These calculated values have been blurred a little, so none is exact

wurtzite aluminum nitride (space group P6$_3$mc), carbon-for-nitrogen substitution adjacent to a magnesium-for-aluminum substitution (C$_\text{N}$–Mg$_\text{Al}$); approximate HSE06; binding energy (positive if they attract) (C_N(-1) + Mg_Al(-1) → C_N–Mg_Al(-2)) -1.59 eV
quartz (silica) (space group P3$_2$21), carbon-for-oxygen substitution adjacent to interstitial fluorine (C$_\text{O}$–F$_\text{i}$); approximate HSE06 (remark: C_O–F_i can rearrange into a lower defect; F_i can rearrange into a lower defect); binding energy (positive if they attract) (C_O(0) + F_i(-1) → C_O–F_i(-1)) 0.84 eV
alpha-Al2O3 (space group R-3c), Hf on Al's site next to a vacancy of Al; approximate HSE06; transition level above valence band (-2/-3) 7.68 eV
rhombohedral perovskite lanthanum aluminate, fluorine-for-oxygen substitution adjacent to a vacant aluminum site (F$_\text{O}$–Va$_\text{Al}$); approximate HSE06 (remark: the host may rearrange around F_O–v_Al(+1)); binding energy (positive if they attract) (F_O(+1) + v_Al(0) → F_O–v_Al(+1)) 1.31 eV
beta-Ga2O3 (space group C2/m), Al on Ga's site next to a vacancy of O; approximate HSE06 (remark: Al_Ga–v_O(+2) has rearranged away from the named sites); binding energy (positive if they attract) (Al_Ga(0) + v_O(+2) → Al_Ga–v_O(+2)) 0.37 eV
diamond cubic silicon (space group Fd-3m), substitutional zinc atom adjacent to interstitial fluorine (Zn$_\text{Si}$–F$_\text{i}$); approximate HSE06; binding energy (positive if they attract) (between neutral defects) 2.24 eV
α-quartz germanium dioxide, interstitial sulfur diffusion, charge state +2; approximate r2SCAN; migration barrier (in all three dimensions) 1.05 eV
zinc-blende gallium arsenide (space group F-43m), carbon-for-arsenic substitution adjacent to a magnesium-for-gallium substitution (C$_\text{As}$–Mg$_\text{Ga}$); approximate HSE06; binding energy (positive if they attract) (C_As(-1) + Mg_Ga(-1) → C_As–Mg_Ga(-2)) -0.03 eV
baddeleyite-type hafnium oxide, barium-for-hafnium substitution adjacent to a carbon-for-oxygen substitution (Ba$_\text{Hf}$–C$_\text{O}$); approximate HSE06 (remark: the host may rearrange around Ba_Hf–C_O(+4); Ba_Hf–C_O(+4) may not be converged); transition level above valence band (+4/+2) 2.23 eV
ZrN (space group Fm-3m), O migration by the vacancy mechanism, rock-salt, on N's site, paired with a vacancy of N; approximate r2SCAN; migration barrier (in all three dimensions) 3.54 eV
wurtzite beryllium oxide, interstitial gold diffusion, charge state +1; approximate HSE06; migration barrier (within the (0 0 1) plane) 1.37 eV
h-boron nitride (space group P6$_3$/mmc), nitrogen-on-boron antisite defect adjacent to a vacant boron site (N$_\text{B}$–Va$_\text{B}$); approximate HSE06 (remark: v_B can rearrange into a lower defect); binding energy (positive if they attract) (N_B(+1) + v_B(0) → N_B–v_B(+1)) 2.76 eV
α-SnO (space group P4/nmm), Na on Sn's site next to a vacancy of O; approximate HSE06; binding energy (positive if they attract) (Fermi level at mid-gap) 0.59 eV
bulk 2H-tungsten disulfide, diffusion of the Se$_\text{S}$-Va$_\text{S}$ complex, charge state 0; approximate r2SCAN (remark: At the highest saddle the closed shell isn't the lowest electronic state; If the spin changes on the way, to 2 unpaired electrons, the barrier in r2SCAN could be as low as 3.18 eV; If the spin changes on the way, to 2 unpaired electrons, the barrier in HSE06 could be as low as 3.23 eV); migration barrier (within the (0 0 1) plane) 2.74 eV
cubic diamond (carbon), germanium-vacancy complex (Ge$_\text{C}$–Va$_\text{C}$); approximate HSE06; transition level above valence band (+1/0) 0.3 eV
c-boron arsenide, arsenic-on-boron antisite defect adjacent to a carbon-for-arsenic substitution (As$_\text{B}$–C$_\text{As}$); approximate HSE06 (remark: As_B–C_As(0) can rearrange into a lower defect; As_B–C_As can rearrange into a lower defect); binding energy (positive if they attract) (As_B(+1) + C_As(-1) → As_B–C_As(0)) 1.12 eV